crystal	symmetry	case	theory	remark	result
Sr3In2Ge3O12 garnet	-	-	ML-r2SCANh	without LO-TO splitting	highest-frequency Γ mode without LO–TO splitting 799 cm-1
triclinic HoS2	P-1	neutral Vac_S center, at the S-rich extreme	ML-r2SCAN+rVV10	-	formation enthalpy 0.7 eV
tetragonal Pd2ZnCo	P4/mmm	(110) facet	ML-r²SCAN	-	E_vac − EF 4.6 eV
CaC2N4	Pnma	(100) surface	ML-r²SCAN	-	ionisation energy 6.0 eV
orthorhombic NaGdThS6	Imm2	-	ML-HSE06	-	estimated Eg 2.6 eV
amorphous Ni-Pd (8 at.% Pd, balance Ni)	-	-	ML-r²SCAN	a learned potential made the glass	dens. 9.3 g/cm^3
cubic LiPdAg6	Fm-3m	(111) facet	ML-r²SCAN	-	hydrogen adsorption energy calculated with the r²SCAN functional -0.2 eV
monoclinic Sc3GeTe2	C2/m	-	ML-r²SCAN	-	shear modulus μ 44 GPa
largely disordered NiSc on amorphous ZrO2	-	-	ML-r²SCAN	a learned potential made the glass; this method failed a lab check	gate electrode EWF 3.5 eV
amorphous SiO2/HfO2 with an oxide layer of 75% Nb and 25% Te	-	-	ML-r²SCAN	a learned potential made the glass; this method failed a lab check; the HfO2 is largely crystalline	threshold voltage shift -0.48 V
LaScO3/PbSnO3 interface on a (001) Ca0.5Pb0.5Zr0.5Ge0.5O3 substrate	-	-	an ML model of a dielectric-dependent hybrid + SOC	this method failed a lab check	valence-band offset (first layer minus the second layer) -0.5 eV
trigonal Cu2InZnO4	P-3m1	-	ML-r²SCAN	-	estimated Eg 0.0 eV
PbHf0.75Sn0.25O3/Ca0.5Pb0.5Sn0.5Ti0.5O3 on LaSc0.5Lu0.5O3(001)	-	-	an ML model of a dielectric-dependent hybrid + SOC	this method failed a lab check	valence-band offset (first layer minus the second layer) -0.2 eV
monoclinic SiInO2	P2_1/m	-	ML-HSE06	-	shear modulus μ 28 GPa
amorphous C-Sb (32 at.% Sb, balance C, 2.598 g/cc)	-	-	ML-r2SCAN+rVV10	a learned potential made the glass	formation energy relative to the pure elements 0.4 eV atom⁻¹
amorphous SiO2/HfO2 with an oxide layer of 50% Nb and 50% Lu	-	-	ML-r²SCAN	a learned potential made the glass; this method failed a lab check; the HfO2 is largely crystalline	threshold voltage shift -0.06 V
rhombohedral La3Al10ZnIn3O25	R3m	-	ML-HSE06	-	estimated Eg 4.9 eV
hexagonal TiTaAlC	P-6m2	-	ML-r²SCAN	-	bulk modulus 177 GPa
solid solution of tin in cobalt at a temperature of 900 K	-	-	ML-r²SCAN	-	grain boundary segregation free energy -0.6 eV
tetragonal Ca2GeSnO6	I-42d	Ge_Ca center	ML-HSE06	further charges may be stable	(0/+) CTL above the VBM 2.5 eV
orthorhombic Sr2Cu3O5	Cmmm	-	ML-r2SCAN and HSE06	-	ε(0) 11
orthorhombic Ca2AlZnPd6Au9	Pmc2_1	-	ML-r²SCAN	-	plasma frequency 4.2 eV
CdCo4Sb2O12	I4/m	-	ML-HSE06	-	estimated Eg 3.7 eV
triclinic Ba2Sc4SiO10	P1	-	ML-r²SCAN	-	bulk modulus 117 GPa
tetragonal CaNb2Rh3	P4/mmm	-	ML-r²SCAN	-	estimated Eg 0.0 eV
Ta2O5	P6/mmm	-	ML-r²SCAN	without LO-TO splitting	highest-frequency Γ mode without LO–TO splitting 945 cm-1
triclinic Sb8Se3Te9	P-1	(3-12) facet, from the bulk band edges	ML-HSE06	-	ionisation energy 4.9 eV
Ba3PuO6	P-1	-	ML-r2SCAN+U	-	electron effective mass m* 27 m_0
tetragonal GaTaO4	I4_1md	Vac_O center, at the allowed chemical potentials that minimize its formation energy	ML-r2SCAN with HSE06 band edges	further charges may be stable	energy of defect formation with the Fermi level at the gap centre -0.1 eV
Br in Cu at 550 K	-	-	ML-r²SCAN	-	grain boundary segregation free energy -1.1 eV
orthorhombic Ba3Pd4In4	Immm	(011) facet	ML-r²SCAN	-	E_vac − EF 2.4 eV
AlN(10-10) contacted by MoRh3	-	-	ML-r2SCAN with HSE06 band edges	this method failed a lab check	n-SBH 3.1 eV